Estimated by a model fitted to DFT

## elemental silicon (Si), Pd-As pair (Pd$_\text{Si}$–As$_\text{Si}$)
surrogate HSE06 hybrid DFT results
remark: shallow levels aren't counted
E(+1/0) - E$_{VBM}$: 0.55 eV

## monoclinic hafnium(IV) oxide [P2$_1$/c], Mn-La pair (Mn$_\text{Hf}$–La$_\text{Hf}$)
ML-predicted HSE06 hybrid DFT results
remark: shallow levels aren't counted
E(+1/0) - E$_{VBM}$: 0.79 eV

## α-quartz SiO2 [P3221], F on O's site next to Sc on Si's site
estimated HSE06 hybrid DFT results
remark: shallow levels aren't counted
E(0/-2) - E$_{VBM}$: 6.56 eV

## β-trisilicon tetranitride [P6$_3$/m], O-Fe pair (O$_\text{i}$–Fe$_\text{Si}$)
ML-estimated HSE06 hybrid DFT results
remark: shallow levels aren't counted
E(-1/-2) - E$_{VBM}$: 2.83 eV

## rutile SnO2 [P42/mnm], F on O's site next to Te on O's site
ML-estimated HSE06 hybrid DFT results
remark: shallow levels aren't counted
E(+3/+1) - E$_{VBM}$: 0.85 eV

## 3C-SiC [F-43m], Bi on C's site next to P on Si's site
ML-HSE06 hybrid DFT results
remark: shallow levels aren't counted
E(+2/+1) - E$_{VBM}$: 1.34 eV

## cubic Y2O3, Mn on Y's site next to interstitial H
ML-predicted HSE06 hybrid DFT results
remark: shallow levels aren't counted
E(-2/-3) - E$_{VBM}$: 5.62 eV

## zinc-blende CdTe [F-43m], vacancy of Cd next to interstitial Fe
ML-HSE06 hybrid DFT results
remark: shallow levels aren't counted
E(+1/0) - E$_{VBM}$: 0.12 eV

## hexagonal lanthanum sesquioxide, Sr-As pair (Sr$_\text{La}$–As$_\text{La}$)
surrogate HSE06 hybrid DFT results
remark: shallow levels aren't counted
E(+2/+1) - E$_{VBM}$: 0.6 eV

## monoclinic gallium sesquioxide, Cr-Si pair (Cr$_\text{i}$–Si$_\text{Ga}$)
ML-predicted HSE06 hybrid DFT results
remark: shallow levels aren't counted
E(+3/+2) - E$_{VBM}$: 2.49 eV

## rhombohedral perovskite lanthanum aluminium oxide, B-B pair (B$_\text{La}$–B$_\text{Al}$)
ML-HSE06 hybrid DFT results
remark: shallow levels aren't counted
E(+1/0) - E$_{VBM}$: 0.83 eV

## aluminium nitride (AlN), In-Hf pair (In$_\text{Al}$–Hf$_\text{Al}$)
ML-predicted HSE06 hybrid DFT results
remark: shallow levels aren't counted
E(+1/0) - E$_{VBM}$: 4.78 eV

## 2H-tungsten(IV) sulfide [P6$_3$/mmc], vacancy-Li pair (V$_\text{S}$–Li$_\text{W}$)
ML-HSE06 hybrid DFT results
remark: shallow levels aren't counted
E(0/-1) - E$_{VBM}$: 0.29 eV

## magnesium monoxide (MgO), O-Be pair (O$_\text{Mg}$–Be$_\text{Mg}$)
ML-HSE06 hybrid DFT results
remark: shallow levels aren't counted
E(+1/0) - E$_{VBM}$: 2.8 eV

## bixbyite diindium trioxide, F-Ca pair (F$_\text{i}$–Ca$_\text{In}$)
ML-estimated HSE06 hybrid DFT results
remark: shallow levels aren't counted
E(-1/-2) - E$_{VBM}$: 1.56 eV

## CaF2 [Fm-3m], I on F's site next to interstitial Li
surrogate HSE06 hybrid DFT results
remark: shallow levels aren't counted
E(+2/+1) - E$_{VBM}$: 2.1 eV